Estimated by a model fitted to DFT

At the surrogate r2SCAN+rVV10 level, a film of Os(0001) [P6$_3$/mmc] on Co$_2$Si(001) [Pnma] shows an interfacial work of separation of 4.94 J m⁻². According to surrogate r2SCAN+rVV10, a film of InBi(102) [P4/nmm] on ScAlO$_3$(100) [Pnma] (remark: this method failed a lab check: work of separation) has an interfacial work of separation of 0.54 J m⁻². At the surrogate r2SCAN+rVV10 level, Fd-3m C(111) on R-3m Ba2PCl(10-14) shows an interfacial work of separation of 1.58 J m⁻². At the surrogate r2SCAN+rVV10 level, a film of Se(10$\bar{1}$0) [P3$_1$21] on CaSb$_2$O$_6$(11$\bar{2}$0) [P$\bar{3}$1m] shows an interfacial work of separation of 0.34 J m⁻². According to surrogate r2SCAN+rVV10, P63mc AlN(11-20) on F-43m VFeSb(100) has an interfacial work of separation of 1.53 J m⁻². At the surrogate r2SCAN+rVV10 level, a film of Pd$_2$B(010) [Pnnm] on La$_4$Ti$_3$O$_{12}$(01$\bar{1}$2) [R$\bar{3}$] (remark: this method failed a lab check: work of separation) shows an interfacial work of separation of 1.32 J m⁻². According to surrogate r2SCAN+rVV10, R-3m Al4C3(0001) on I41/a SrZnF4(001) has an interfacial work of separation of 0.84 J m⁻². At the surrogate r2SCAN+rVV10 level, a film of MgF$_2$(110) [P4$_2$/mnm] on Sr$_2$NI(0001) [R$\bar{3}$m] shows an interfacial work of separation of 0.28 J m⁻². According to surrogate r2SCAN+rVV10, a film of CdSnP$_2$(110) [I$\bar{4}$2d] on KTbS$_2$(0001) [R$\bar{3}$m] has an interfacial work of separation of 0.26 J m⁻². At the surrogate r2SCAN+rVV10 level, a film of Pt$_2$Si(100) [I4/mmm] on RbLuSe$_2$(10$\bar{1}$4) [R$\bar{3}$m] (remark: this method failed a lab check: work of separation) shows an interfacial work of separation of 1.01 J m⁻². According to surrogate r2SCAN+rVV10, Fd-3m YPt2(110) on Pmc21 AlGaN2(100) [wurtzite (11-20)] (remark: this method failed a lab check: work of separation) has an interfacial work of separation of 2.17 J m⁻². At the surrogate r2SCAN+rVV10 level, a film of RuSe$_2$(100) [Pa$\bar{3}$] on BaHCl(001) [P4/nmm] shows an interfacial work of separation of 0.72 J m⁻². At the surrogate r2SCAN+rVV10 level, a film of Y$_2$BiO$_2$(001) [I4/mmm] on Os(0001) [P6$_3$/mmc] shows an interfacial work of separation of 3.38 J m⁻². According to surrogate r2SCAN+rVV10, a film of Cu(100) [Fm$\bar{3}$m] on RbErO$_2$(10$\bar{1}$4) [R$\bar{3}$m] (remark: this method failed a lab check: work of separation) has an interfacial work of separation of 0.91 J m⁻². According to surrogate r2SCAN+rVV10, Pnma IrSi(101) on Fm-3m Rh(100) has an interfacial work of separation of 4.55 J m⁻². According to surrogate r2SCAN+rVV10, I4/mcm Hf2Ge(101) on P63/mmc AuSn(10-11) has an interfacial work of separation of 2.55 J m⁻². According to surrogate r2SCAN+rVV10, a film of YSi$_2$(001) [I4$_1$/amd] on NdScO$_3$(100) [Pnma] (remark: this method failed a lab check: work of separation) has an interfacial work of separation of 1.21 J m⁻². According to surrogate r2SCAN+rVV10, a film of Ni$_5$Ge$_3$(100) [C2] on AgAlTe$_2$(101) [I$\bar{4}$2d] (remark: this method failed a lab check: work of separation) has an interfacial work of separation of 1.66 J m⁻². According to surrogate r2SCAN+rVV10, a film of AlGaAs$_2$(100) [P$\bar{4}$m2] [zincblende (110)] on Ba$_2$ZnO$_3$(001) [C2/c] has an interfacial work of separation of 1.71 J m⁻². According to surrogate r2SCAN+rVV10, a film of Ni$_3$S$_2$(01$\bar{1}$2) [R32] on Pt$_2$Si$_3$(0001) [P6$_3$/mmc] has an interfacial work of separation of 2.74 J m⁻². At the surrogate r2SCAN+rVV10 level, a film of NbTe$_4$(110) [P4/mcc] on TlCl(110) [Pm$\bar{3}$m] (remark: this method failed a lab check: work of separation) shows an interfacial work of separation of 0.26 J m⁻². According to surrogate r2SCAN+rVV10, CuPd(110) in contact with HfSi$_2$(101) (C49 structure) (remark: this method has passed no lab check, and failed one on pairs that react) has an interfacial work of separation of 3.45 J m⁻². At the surrogate r2SCAN+rVV10 level, a film of YbHg(100) [Pm$\bar{3}$m] on Cu$_2$CdSnS$_4$(001) [I$\bar{4}$2m] (remark: this method failed a lab check: work of separation) shows an interfacial work of separation of 2.73 J m⁻². According to surrogate r2SCAN+rVV10, a film of GaGeTe(0001) [R$\bar{3}$m] on Rb$_2$SnCl$_6$(110) [Fm$\bar{3}$m] has an interfacial work of separation of 0.2 J m⁻². At the surrogate r2SCAN+rVV10 level, a film of HfSiS(001) [P4/nmm] on AlB$_2$(0001) [P6/mmm] shows an interfacial work of separation of 0.82 J m⁻². According to surrogate r2SCAN+rVV10, a film of Na$_2$Se(111) [Fm$\bar{3}$m] on TlInSe$_2$(100) [I4/mcm] has an interfacial work of separation of 0.23 J m⁻². According to surrogate r2SCAN+rVV10, Au(111) in contact with Ca-terminated CaZrO$_3$(010) (orthorhombic perovskite structure) (remark: this method failed a lab check: a work of adhesion's change between two substrates) has an interfacial work of separation of 0.96 J m⁻². According to surrogate r2SCAN+rVV10, a film of CuAl$_2$(211) [I4/mcm] on YH$_2$(111) [Fm$\bar{3}$m] has an interfacial work of separation of 1.78 J m⁻². According to surrogate r2SCAN+rVV10, a film of YSi$_2$(10$\bar{1}$0) [P6/mmm] on In(101) [I4/mmm] has an interfacial work of separation of 1.22 J m⁻². At the surrogate r2SCAN+rVV10 level, a film of TiAl$_3$(101) [I4/mmm] on TaAs(001) [I4$_1$md] shows an interfacial work of separation of 4.42 J m⁻². According to surrogate r2SCAN+rVV10, a film of WO$_3$(001) [P4/nmm] on Rb$_3$AuO(100) [Pm$\bar{3}$m] has an interfacial work of separation of 1 J m⁻². According to surrogate r2SCAN+rVV10, a film of TaN(10$\bar{1}$0) [P$\bar{6}$m2] on WB(001) [I4$_1$/amd] has an interfacial work of separation of 1.56 J m⁻².